1. tetragonal Bi2YbCaRb2 (space group P-4m2), Cl in an interstitial position: an ML model of the study of a defect (r2SCAN, against HSE06's band edges) (remark: further charges may be stable) defect's formation energy in mid-gap, under the growth that favours it 1.05 eV
2. Ti3CoO8 (space group P-43m), interstitial Se: an ML model of the study of a defect (r2SCAN, against HSE06's band edges, with one trapped carrier's self-interaction removed) (remark: further charges may be stable) defect's formation energy in mid-gap, under the growth that favours it 2.01 eV
3. orthorhombic Al2BaO4 (space group Pnma), Ga in an interstitial position: an ML model of the study of a defect (r2SCAN, against HSE06's band edges) (remark: further charges may be stable) defect's formation energy in mid-gap, under the growth that favours it 3.50 eV
4. ZnTiO3 (space group R-3), interstitial H: an ML model of the study of a defect (r2SCAN, against HSE06's band edges) (remark: further charges may be stable) defect's formation energy in mid-gap, under the growth that favours it 0.40 eV
5. AgGaSe2 (space group I-42d), Si on Ga's site, in the growth that favours it most: ML-r2SCAN with HSE06 band edges (remark: further charges may be stable) formation energy with Fermi level in mid gap 0.36 eV
6. stibiocolumbite (NbSbO4), Sb-site Sn, defect formation energy minimized over growth conditions: ML-r2SCAN with HSE06 band edges (remark: further charges may be stable) formation energy with Fermi level in mid gap 0.84 eV
7. Os2Si3 (space group Pbcn), interstitial Os, in the growth that favours it most: ML-r2SCAN+rVV10 with HSE06 band edges (remark: further charges may be stable) formation energy with Fermi level in mid gap 3.61 eV
8. Mg2HgTe3 (space group Cc), Li on Hg's site, in the growth that favours it most: ML-r2SCAN+rVV10 with HSE06 band edges (remark: further charges may be stable) formation energy with Fermi level in mid gap 0.24 eV